1. Li$_2$PrAuO$_4$ (space group I4/mcm, tetragonal): ML-HSE (remark: without LO-TO splitting) ω$_{max}$(Γ) 643 cm-1
2. Ba2YAsO6 (space group Fm-3m): ML-r²SCAN (remark: without LO-TO splitting) ω$_{max}$(Γ) 739 cm-1
3. gadolinium borate (GdBO$_3$) (space group R-3c, rhombohedral): ML-r2SCAN0 (remark: without LO-TO splitting) ω$_{max}$(Γ) 1326 cm-1
4. BaAlSi$_5$O$_2$N$_7$ (space group P1, triclinic): ML-r²SCAN (remark: without LO-TO splitting) ω$_{max}$(Γ) 1126 cm-1